Values estimated by a neural network for possibly hypothetical materials.

Ga5Ru18Rh2Se5 [I4mm]; ML-r2SCAN meta-GGA; electron-phonon resistivity at 300 K: 58 μΩ-cm
KCa₆Si₆Pb₂O₂₄ [P1̄]; ML-DD-RSH-CAM with spin-orbit coupling; predicted electronic band gap: 3.9 eV